Machine-learning estimates, not calculations

{"formula": "P3221 SiO2(10-11) on P4/nmm Ba2OTe(001)", "xc": "ML-estimated r2SCAN+rVV10", "work of separation per unit area [J/m2]": 1.26}
{"formula": "P6_3/mmc PtSb(10-10)/P-3m1 La2O2Se(0001) junction", "xc": "ML-estimated r2SCAN+rVV10", "remark": "this method failed a lab check: work of separation", "work of separation per unit area [J/m2]": 0.48}